Estimates, from a fitted model

# ML-estimated band gap [eV]; ML-estimated melting point T_m [kelvin]; ML-estimated mean atomic volume [Å³]
P-1 C6Se2Cs3F8 = 3.38 488 19.6
IrI3 = 1.47 829 32
Pb0.9Ag0.1Se = 0.39 1127 28
OsAs0.85I0.15S = 1.23 1600 17.1
Li2CaLa4Sn5S18 = 1.99 1252 23
Sb1.18Er0.82SeS2 = 1.21 1178 25
CsScO2 = 4.90 1840 18.7
Si2S = 1.26 1289 20
FeI1.4Al0.6 = 2.09 912 28
C2/c CsKC2N2 = 6.23 515 26
Eu3.76Sc0.24Cl6O = 2.80 1187 24
AlP0.98As0.02 = 2.43 2331 21
PbTi0.4Hf0.6O3 = 3.62 1557 13.6
ZrIr0.96Rh0.04Sb = 1.89 2131 20
NiGa2F8 = 6.06 1154 11.7
NaGaSe2 = 2.93 1042 24
SrCu2SnSe4 = 1.59 1094 25
TlBiSeO = 0.60 962 23
P-4n2 Zn3(AsS4)2 = 2.35 948 22
Y0.07Al0.93N = 5.30 2365 10.9
Pnma CsCl0.8I0.2O4 = 5.40 539 19.6
Y0.99Ce0.01PO4 = 8.55 1927 12.0
Sn0.97Pb0.03O2 = 3.64 2095 11.9
Ba2LuSbO6 = 4.32 2512 14.6
R-3m O2RbY = 5.61 2145 16.9
Ca3HfIr2O9 = 0.57 1873 11.9
Pmn21 Cu2MgGaTe4 = 1.35 1070 28
Cu2CdI4 = 2.80 735 33
LiHoS2 = 3.50 1836 20
SrSnAg2S4 = 1.59 1168 24
RbNi2PO5 = 3.80 1629 12.8
Tl2CuSiTe6 = 0.51 734 31